| Formula | Method | ΔG_seg (bulk → GB) [eV] |
|---|---|---|
| Te in Cu at 700 K | ML-r2SCAN meta-GGA | -0.9 |